Estimates, from a fitted model

For each compound: ML-estimated Debye temperature Θ_D [kelvin]; ML-estimated formation enthalpy [eV/atom]; ML-estimated linear thermal expansivity [ppm/°C]; ML-estimated shear modulus μ [gigapascals]; ML-estimated bulk modulus B [GPa]
MnVP, 520 -0.75 11.1 100 154
Sn3PdPt, 210 -0.51 13.3 32 110
Sr0.25Ca0.75Br2, 170 -2.36 25.6 10 21.0
MnAl9Ni8, 500 -0.57 13.3 80 158
CrGaCl6, 220 -1.39 22.9 11 16.3
BaYGe, 220 -0.73 12.9 26 42.5
CeGePd3, 220 -0.85 13.3 38 105
Zr2Al0.4In0.6C, 450 -0.82 8.1 90 128